Properties predicted by machine learning for materials that may not exist (not simulated directly)

When La6Ge2BiTe3 [C2/m] is calculated with ML-r2SCAN+rVV10, the resistivity times mean free path is 46 ×10⁻¹⁶ Ω m².
We ran ML-r²SCAN on LaS6V4 [P-6m2] and found that its absorption of a small sphere in water (700 to 1350 nm) is 3.5 μm²/μm³.